Machine-learning estimates, not calculations

Compound	Method	Work of separation [J/m²]
P41212 Ti5Si4(001) on a Fm-3m TaC(100) substrate	ML-predicted r2SCAN+rVV10	2.47